Calculated results with some random noise added

crystal & system & theory & remark & result \\
\hline
bixbyite In2O3 & Mo on In's site next to Zn on In's site & approximate HSE06 & at or just beyond a band edge in HSE06 & transition level for +1/0 relative to the VBM 2.29 eV \\
alpha-GaN & nearest-neighbor pair of Cd replacing a Ga atom and substitutional Ca on the Ga sublattice & approximate HSE06 & - & binding energy (positive if they attract) (Ca_Ga(0) + Cd_Ga(-1) → Ca_Ga–Cd_Ga(-1)) 0.79 eV \\
4H-SiC & As_Si-As_Si complex & approximate HSE06 & a level of As_Si–As_Si(0) may be missing & ε(+2/0) measured down from the conduction band edge 0.43 eV \\
monoclinic HfO2 & single In atom replacing Hf in the first coordination shell of one Lu atom in place of a host Hf atom & approximate HSE06 & the host may rearrange around In_Hf–Lu_Hf(0) & E_B (neutral) 1.24 eV \\